Machine-learning estimates, not calculations

compound; theory; W_sep [J m⁻²]
P63/mmc Re(0001) on P63/mmc La(0001); ML-estimated r2SCAN+rVV10; 3.3
hexagonal Ti₃Al(0001) covered by hexagonal V₂AlC(0001); ML-estimated r2SCAN+rVV10; 5.3